{"compound": "cubic Co1 Ga1 Ir1 Zn1", "space_group": "F4̄3m, no. 216", "method": "ML-DFT-r2SCAN", "maximum spin moment within an atomic sphere [μB]": 1.31}
{"compound": "tetragonal Ag1 Co3 Ta2", "space_group": "P4/mmm, no. 123", "method": "ML-DFT-r2SCAN", "maximum spin moment within an atomic sphere [μB]": 1.44}
{"compound": "monoclinic Ir2 V5", "space_group": "C2/m, no. 12", "method": "ML-DFT-r2SCAN", "maximum spin moment within an atomic sphere [μB]": 0.51}
{"compound": "orthorhombic Ag1 O3 Os1", "space_group": "Pmmm, no. 47", "method": "ML-DFT-r2SCAN", "maximum spin moment within an atomic sphere [μB]": 0.76}
{"compound": "orthorhombic N4 Np1 Sr3", "space_group": "Pmn2₁, no. 31", "method": "ML-DFT-r2SCAN", "maximum spin moment within an atomic sphere [μB]": 0.86}
{"compound": "monoclinic Ac1 Np3 O12 Tl2", "space_group": "C2/m, no. 12", "method": "ML-r²SCAN+U", "maximum spin moment within an atomic sphere [μB]": 1.07}
{"compound": "trigonal Br12 In3 Np1 U1 V1", "space_group": "P3, no. 143", "method": "ML-r²SCAN+U+rVV10", "maximum spin moment within an atomic sphere [μB]": 3.48}
{"compound": "SbV10O15", "space_group": "Cmce", "method": "ML-r²SCAN+U", "maximum spin moment within an atomic sphere [μB]": 1.88}
{"compound": "triclinic SrMnP₂O₇ (strontium manganese pyrophosphate)", "space_group": "P1̄, no. 2", "method": "ML-r²SCAN+U", "maximum spin moment within an atomic sphere [μB]": 4.25}
{"compound": "rhombohedral Ga1 In1 Mn1 Te4", "space_group": "R32, no. 155", "method": "ML-r²SCAN+U", "maximum spin moment within an atomic sphere [μB]": 4.39}
{"compound": "Ge6Mn2Bi", "space_group": "Immm", "method": "ML-DFT-r2SCAN", "maximum spin moment within an atomic sphere [μB]": 2.96}
{"compound": "orthorhombic Co3 Mn4 Ni9 Sc8", "space_group": "Fmm2, no. 42", "method": "ML-DFT-r2SCAN", "maximum spin moment within an atomic sphere [μB]": 3.41}
{"compound": "orthorhombic Ca2 Cr4 Mo1 Si8 Ta1", "space_group": "Fddd, no. 70", "method": "ML-DFT-r2SCAN", "maximum spin moment within an atomic sphere [μB]": 1.90}
{"compound": "hexagonal Co6 O1 P4", "space_group": "P6̄m2, no. 187", "method": "ML-DFT-r2SCAN", "maximum spin moment within an atomic sphere [μB]": 0.60}
{"compound": "rhombohedral Ge1 Ir1 Mn1 O6", "space_group": "R3m, no. 160", "method": "ML-DFT-r2SCAN", "maximum spin moment within an atomic sphere [μB]": 2.98}
{"compound": "cubic Cu3 Lu1 O3", "space_group": "Im3̄, no. 204", "method": "ML-DFT-r2SCAN", "maximum spin moment within an atomic sphere [μB]": 0.48}
{"compound": "cubic C1 Mn3 Rh1", "space_group": "Pm3̄m, no. 221", "method": "ML-DFT-r2SCAN", "maximum spin moment within an atomic sphere [μB]": 3.24}
{"compound": "monoclinic Al1 Cr1 Pd4", "space_group": "C2/m, no. 12", "method": "ML-DFT-r2SCAN", "maximum spin moment within an atomic sphere [μB]": 3.32}
{"compound": "triclinic I3 K1 Mn1", "space_group": "P1̄, no. 2", "method": "ML-r²SCAN+U", "maximum spin moment within an atomic sphere [μB]": 4.52}
{"compound": "MnIrAsGa", "space_group": "F-43m", "method": "ML-DFT-r2SCAN", "maximum spin moment within an atomic sphere [μB]": 3.74}
{"compound": "tetragonal As4 Ca2 Fe1 Rh3", "space_group": "P4̄m2, no. 115", "method": "ML-DFT-r2SCAN", "maximum spin moment within an atomic sphere [μB]": 2.85}
{"compound": "orthorhombic As24 O41 V2", "space_group": "P222, no. 16", "method": "ML-DFT-r2SCAN", "maximum spin moment within an atomic sphere [μB]": 1.00}
{"compound": "monoclinic K1 Li1 Np1 Se3", "space_group": "P2₁/c, no. 14", "method": "ML-r²SCAN+rVV10", "maximum spin moment within an atomic sphere [μB]": 3.06}
{"compound": "monoclinic Np1 O6 V2", "space_group": "C2/m, no. 12", "method": "ML-r²SCAN+U", "maximum spin moment within an atomic sphere [μB]": 2.67}
{"compound": "Y20Zn5Ni6Pd9", "space_group": "Pm", "method": "ML-DFT-r2SCAN", "maximum spin moment within an atomic sphere [μB]": 0.17}
{"compound": "orthorhombic Bi1 Ca2 Fe1 S5", "space_group": "Pnma, no. 62", "method": "ML-r²SCAN+rVV10", "maximum spin moment within an atomic sphere [μB]": 3.51}
{"compound": "monoclinic Cu1 Rb1 S4 Sc2", "space_group": "P2₁/c, no. 14", "method": "ML-DFT-r2SCAN", "maximum spin moment within an atomic sphere [μB]": 0.46}
{"compound": "monoclinic Ac2 Cr1 N3", "space_group": "C2/c, no. 15", "method": "ML-DFT-r2SCAN", "maximum spin moment within an atomic sphere [μB]": 1.45}
{"compound": "tetragonal Co5 Mg4 Mo1", "space_group": "P4/mmm, no. 123", "method": "ML-DFT-r2SCAN", "maximum spin moment within an atomic sphere [μB]": 1.62}
{"compound": "monoclinic Co1 Ge2 Sc2", "space_group": "C2/m, no. 12", "method": "ML-DFT-r2SCAN", "maximum spin moment within an atomic sphere [μB]": 0.89}
{"compound": "K2Na2IrO4", "space_group": "C2/m", "method": "ML-DFT-r2SCAN", "maximum spin moment within an atomic sphere [μB]": 0.86}
{"compound": "GdAs2", "space_group": "Cmce", "method": "ML-r²SCAN+rVV10", "maximum spin moment within an atomic sphere [μB]": 7.10}